Estimated by a model fitted to DFT

## wurtzite AlN, complex of Zn on the Al site and a N atom at an interstitial site
surrogate HSE06 results
remark: shallow levels aren't counted
energy of the -1/-2 transition above the valence band top: 3.51 eV

## Hf0.5Zr0.5O2 in hafnia's polar orthorhombic form, with Hf and Zr in alternate (001) planes, La on Zr's site next to a vacancy of Hf
ML-HSE06 results
remark: shallow levels aren't counted
-1/-2 charge-state transition energy above the VBM: 1.89 eV

## 3C-SiC, C-site As with an adjacent C vacancy in charge state +1
ML-predicted r2SCAN results
long-range migration barrier: 5.54 eV

## zinc-blende ZnTe, -1 state of interstitially diffusing As
ML-r2SCAN results
rate-limiting migration barrier: 0.58 eV

## zinc-blende GaSb, Ta on Ga's site next to interstitial H
ML-predicted HSE06 results
remark: shallow levels aren't counted
+1/-1 thermodynamic level (from VBM): 0.51 eV

## monoclinic ZrO2, Zr substituting for O beside F at an O site
ML-estimated HSE06 results
remark: shallow levels aren't counted
E(+3/+2) − E_VBM: 3.37 eV

## SiGe, ordered as zinc blende (the real alloy is random), V_Si vacancy beside N in place of one Si atom
surrogate HSE06 results
binding energy with pair and constituents neutral: 0.81 eV

## diamond cubic Si (space group Fd-3m), boron in place of one silicon atom next to a Cl_Si substitution
ML-HSE06 results
remark: shallow levels aren't counted
thermodynamic +1/0 level above the valence band: 0.9 eV

## α-Al2O3, nearest-neighbour pair of substitutional Be on the Al site and a single Ca atom replacing Al
ML-predicted HSE06 results
remark: shallow levels aren't counted
E(+2/+1) − E_VBM: 0.28 eV

## InGaZnO4 (space group P2/m), Al on Zn's site next to Be on Ga's site, an ordered alloy
ML-HSE06 results
binding energy of the +1 complex: 0.06 eV

## zinc-blende CdTe (space group F-43m), first-neighbour pair formed by Y on the Cd sublattice and the W-on-Cd substitution
ML-estimated HSE06 results
binding energy with pair and constituents neutral: 0.14 eV

## zinc-blende AlAs (space group F-43m), complex of C replacing an As atom and F in place of one As atom
surrogate HSE06 results
binding energy in the neutral charge state: 1.5 eV

## wurtzite GaN (space group P63mc), 1NN complex of the N vacancy with a single K interstitial
surrogate HSE06 results
remark: shallow levels aren't counted
location of ε(+2/+1) above the valence band edge: 2.35 eV

## zinc-blende GaAs, single O atom replacing As directly beside Y substituting for Ga
surrogate HSE06 results
fixed-charge binding energy for O_As(+1) + Y_Ga(0) → O_As–Y_Ga(+1): 0.97 eV

## monoclinic HfO2 (space group P21/c), nearest-neighbour pair of Lu occupying one Hf site and a single Be interstitial
ML-estimated HSE06 results
remark: shallow levels aren't counted
transition level above valence band (+1/-1): 4.59 eV

## zinc-blende ZnSe, substitutional carbon on the selenium sublattice next to tungsten on the zinc site
surrogate HSE06 results
fixed-charge binding energy (q = -1): 1.41 eV

## wurtzite BeO, Te on O's site next to interstitial Ni
ML-predicted HSE06 results
remark: shallow levels aren't counted
transition level above valence band (+1/0): 4.81 eV

## zinc-blende InP, one C atom in place of a host P atom in the first coordination shell of one Ti atom in place of a host In atom
ML-HSE06 results
energy released by the reaction C_P(-1) + Ti_In(+1) → C_P–Ti_In(0): 0.41 eV

## wurtzite ZnO, Pt_int^+3
ML-r2SCAN results
migration barrier: 1.17 eV

## cubic BAs (space group F-43m), tantalum replacing a boron atom beside niobium replacing a boron atom
ML-HSE06 results
energy released by the reaction Nb_B(0) + Ta_B(0) → Nb_B–Ta_B(0): 0.45 eV

## β-Ga2O3, As on O's site next to Zr on Ga's site
ML-predicted HSE06 results
charge-conserving binding energy for As_O(0) + Zr_Ga(+1) → As_O–Zr_Ga(+1): -0.25 eV

## diamond (C), complex of a Sc atom occupying a C site and Te substituting for C
estimated HSE06 results
remark: shallow levels aren't counted
transition level above valence band (0/-1): 4.5 eV

## bixbyite In2O3 (space group Ia-3), interstitial Ni next to interstitial O
ML-predicted HSE06 results
binding energy, neutral complex from neutral partners: 1.63 eV

## In0.5Ga0.5As, with In and Ga in alternate (001) planes (the real alloy is mostly random), complex of F at an As site and Zn on the Ga site
ML-predicted HSE06 results
charge-conserving binding energy for F_As(+2) + Zn_Ga(-1) → F_As–Zn_Ga(+1): 1.06 eV

## tetragonal SrTiO3, C_i defect in the first coordination shell of F at a site normally held by O
ML-HSE06 results
fixed-charge binding energy (q = -1): 0.26 eV

## SnO (space group P4/nmm), vanadium migration by the interstitial mechanism, tetragonal, charge +4
ML-estimated HSE06 results
migration barrier: 1.06 eV

## 2H-MoS2 (space group P63/mmc), Al on the Mo site next to an O atom occupying a S site
ML-predicted HSE06 results
energy released by the reaction Al_Mo(-2) + O_S(0) → Al_Mo–O_S(-2): 0.35 eV

## TiO2 (space group P42/mnm), platinum migration by the interstitial mechanism, rutile, charge +4
ML-predicted HSE06 results
migration enthalpy: 1.56 eV

## Y2O3 (space group Ia-3), Na hopping via vacancies, bixbyite, on Y's site, paired with a vacancy of Y, charge -5
ML-predicted r2SCAN results
rate-limiting migration barrier: 2.3 eV

## beta-Si3N4, Mg occupying one Si site with the Lu_Si substitutional defect as its nearest neighbour
ML-HSE06 results
fixed-charge binding energy (q = -2): -0.08 eV

## bulk 2H-WSe2, substitutional Cl on the Se site paired with one Na atom in place of a host W atom at nearest-neighbour distance
ML-estimated HSE06 results
binding energy (positive if they attract) (Cl_Se(0) + Na_W(-3) → Cl_Se–Na_W(-3)): 2.04 eV

## germanium, complex of the C_i defect and the F_i defect at nearest-neighbour separation
ML-estimated HSE06 results
binding energy for C_i(+1) + F_i(-1) → C_i–F_i(0): 1.26 eV